Surrogate-model predictions

Task: estimate the estimated HSE06 result for C on N's site next to Nb on Al's site in w-AlN.
Answer: binding energy (positive if they attract) (C_N(-1) + Nb_Al(+1) → C_N–Nb_Al(0)) 1.17 eV

Task: estimate the ML-estimated HSE06 result for the Cl_O-Ti_Si pair in Si2N2O (Cmc21).
Answer: complex binding energy with E_F at the conduction band's bottom -0.19 eV

Task: estimate the ML-estimated HSE06 result for a nearest-neighbor pair of germanium at a gallium site and beryllium in place of one gallium atom in cubic GaAs.
Answer: binding energy of the neutral pair 1.62 eV

Q: What does surrogate HSE06 give for the first-neighbour pair formed by one Li atom in an interstitial position and Be on the Al sublattice in alpha-Al2O3?
A: The fixed-charge binding energy (q = 0) is 1.03 eV.

Q: What does ML-predicted HSE06 give for the 1NN complex of a single Ga atom replacing C with interstitial H in 3C-SiC?
A: The binding energy (attraction positive) for Ga_C(+1) + H_i(+1) → Ga_C–H_i(+2) is 0.41 eV.

Q: What does estimated HSE06 give for a nearest-neighbor pair of a V_O vacancy and a Mn atom occupying a Ga site in β-Ga2O3 (C2/m)?
A: The binding energy (Fermi level at mid-gap) is 0.55 eV.

Task: estimate the ML-estimated HSE06 result for Ba at a site normally held by Zr and the C_O substitutional defect on neighbouring sites in monoclinic ZrO2 (P21/c).
Answer: pair binding energy for a Fermi level at the host's own trapped hole's level 0.95 eV

Task: estimate the ML-predicted HSE06 result for Re on Mo's site next to interstitial K in 2H-MoS2 (P63/mmc).
Answer: complex binding energy, Re_Mo(+1) + K_i(+1) → Re_Mo–K_i(+2) -0.43 eV